Surrogate-model predictions for materials that may not exist (not simulated directly)

Ti2PtS6(20-1) in C2/m, from the bulk band edges; ML-HSE; IP 6.32 eV
amorphous 87TiO2–13Bi2O3 (mol%); ML-r²SCAN+rVV10 (remark: a learned potential made the glass); material density 5.34 g/cm^3
Cu2FeInS4 in I-42m, S on Cu's site; ML-r²SCAN+rVV10 with HSE06 band edges (remark: further charges may be stable); charge-state transition level (0/1−) referenced to the VBM 0.81 eV
Ba7ScAg15S16 in Pm; ML-r²SCAN (remark: without LO-TO splitting); highest-frequency Γ mode without LO–TO splitting 340 1/cm